Estimates for ideal, clean interfaces

| formula | theory | remark | work of separation per unit area [J m⁻²] |
|---|---|---|---|
| Ca(111) [Fm-3m]/Ni3Sn4(001) [C2/m] | ML-estimated r2SCAN+rVV10 | - | 1.87 |
| Cu3Au(100) [Pm-3m]/Ho2O2Se(01-11) [P-3m1] | ML-estimated r2SCAN+rVV10 | this method failed a lab check: work of separation | 1.48 |
| Pm-3m FeNi3(111) on P-421c Pd4S(100) | ML-estimated r2SCAN+rVV10 | - | 3.48 |
| VP(10-10) [P63/mmc]/YSi2(001) [I41/amd] | ML-estimated r2SCAN+rVV10 | - | 2.02 |
| I4/mmm NbGa3(001) on Pna21 ZnGeN2(100) | ML-estimated r2SCAN+rVV10 | this method failed a lab check: work of separation | 2.25 |
| Pm-3m ErMg(100) on P63/mmc Ru(10-11) | ML-estimated r2SCAN+rVV10 | - | 3.97 |
| Hf5Te4(100) [I4/m]/CaZnF4(001) [I41/a] | ML-estimated r2SCAN+rVV10 | this method failed a lab check: work of separation | 0.75 |
| Mo5Si3(100) [I4/mcm]/Mo3Ga(100) [Pm-3n] | ML-estimated r2SCAN+rVV10 | - | 4.73 |
| AgScO2(01-12) [R-3m]/RbCl(100) [Fm-3m] | ML-estimated r2SCAN+rVV10 | - | 0.46 |
| P63mc PbI2(0001) [4H polytype] on Fd-3m C(111) | ML-estimated r2SCAN+rVV10 | - | 0.58 |
| NbN(10-10) [P-6m2]/AgCoO2(0001) [P63/mmc] | ML-estimated r2SCAN+rVV10 | this method failed a lab check: work of separation | 1.66 |
| RbAu(110) [Pm-3m]/Ar(110) [Fm-3m] | ML-estimated r2SCAN+rVV10 | - | 0.13 |
| P42/mnm IrO2(100) on R-3m Y2C(10-14) | ML-estimated r2SCAN+rVV10 | - | 4.27 |
| P6/mmm ScB2(10-11) on I41/amd Sn(100) | ML-estimated r2SCAN+rVV10 | - | 1.83 |
| Be(0001) [P63/mmc]/LaInO3(001) [Pnma] | ML-estimated r2SCAN+rVV10 | this method failed a lab check: work of separation | 2.13 |
| Rh2P(110) [Fm-3m]/LaGaO3(100) [Pnma] | ML-estimated r2SCAN+rVV10 | this method failed a lab check: work of separation | 1.36 |
| Pmmn Cu3Al(100) on P2/c ZnWO4(010) | ML-estimated r2SCAN+rVV10 | this method failed a lab check: work of separation | 1.16 |
| CaCrO4(100) [I41/amd]/KPrO2(0001) [R-3m] | ML-estimated r2SCAN+rVV10 | - | 0.71 |
| Fm-3m ZrC(100) on Fm-3m TaC(100) | ML-estimated r2SCAN+rVV10 | - | 1.39 |
| ZnGeO3(0001) [R-3]/SeO2(100) [P42/mbc] | ML-estimated r2SCAN+rVV10 | - | 0.43 |
| I4/mmm MoSi2(110) on R-3m RbTmS2(0001) | ML-estimated r2SCAN+rVV10 | this method failed a lab check: work of separation | 0.31 |
| Fm-3m HoAs(100) on Fm-3m K2Te(111) | ML-estimated r2SCAN+rVV10 | this method failed a lab check: work of separation | 0.32 |
| Pt3Si(11-1) [C2/m]/TmMg(110) [Pm-3m] | ML-estimated r2SCAN+rVV10 | - | 4.11 |
| P63/mmc CuS(0001) on P21/c LaVO4(001) | ML-estimated r2SCAN+rVV10 | this method failed a lab check: work of separation | 0.66 |